Surrogate-model predictions for materials that may not exist.

compound  space group  case  theory  remark  result
amorphous 50.3SiO₂-42.8MgO-7Sc₂O₃ (mol%)  -  -  ML-r²SCAN  a learned potential made the glass  predicted electronic band gap taking tail states into account 4.34 eV
Sc₆SO₁₂(0001) slab  #148  -  ML-RPBE  -  COOH adsorption energy (RPBE) 0.33 eV
Cu₄ZrTe₄  #121  tungsten-on-zirconium substitution (W_Zr), growth conditions giving the lowest defect formation energy  ML-r2SCAN+rVV10 with HSE06 band edges  further charges may be stable  formation energy with the Fermi level at midgap 1.05 eV
BaSr₂MgSc₃BrO₈  #63  -  ML-r²SCAN  -  hole effective mass m_p* 2.14 m0
amorphous Se49P31Mg20 oxide  -  -  ML-r2SCAN with HSE06's shift  a learned potential made the glass; this method failed a lab check  predicted E_g (Tauc) 4.77 eV
Ti₃Sb/amorphous SiO₂ stack  -  -  ML-r²SCAN  a learned potential made the glass; this method failed a lab check  effective work function 4.01 eV
amorphous 54GeO₂-42SnO₂-4ZnO (mol%)  -  -  ML-r2SCAN+rVV10  a learned potential made the glass  tensile modulus 82 GPa
amorphous Sb₁₈Te₆₉Se₁₃  -  -  ML-HSE06  a learned potential made the glass  predicted gap without tail states 1.14 eV
LaCd₂  #121  -  ML-r²SCAN  -  incompressibility 50.8 GPa
amorphous Zr₀.₆₂Al₀.₃₈O₁.₀₄₁N₀.₅₁₃  -  -  ML-r2SCAN+rVV10  a learned potential made the glass  dens. 4.81 g/cm^3
Rb4Lu2Cd2GeBr10  R-3m  -  ML-r2SCAN, averaged at 300 K, over all directions  -  mean hole effective mass m_h* 1.12 m0
ML BiOI/Hf(0001) interface  -  -  ML-r2SCAN+rVV10 with HSE06 band edges  this method failed a lab check  electron Schottky barrier -0.71 eV
Sc2Sb on ZnO(0001)  -  -  ML-r²SCAN  -  interface energy -5.19 J m⁻²
ML WSSe (S side down)/Pd(100) interface  -  -  ML-r2SCAN+rVV10  -  unrelaxed work of separation W_sep 1.50 J m⁻²
Ta₇InAs₂  #123  -  ML-r²SCAN  -  plasma frequency 3.41 eV
BeHfO₃  #148  beryllium vacancy (V_Be) diffusion, ion charge: 2, path: the easiest  ML-HSE06 on a learned potential's paths  -  diffusion energy barrier 1.59 eV